| crystal | functional | remark | work of separation W_sep without relaxation [J m⁻²] |
|---|---|---|---|
| Mo3Sn/amorphous SiO2 stack | ML-DFT-r2SCAN | a learned potential made the glass | 0.28 |
| crystalline VZr/amorphous HfO2 stack | ML-DFT-r2SCAN | a learned potential made the glass | 3.90 |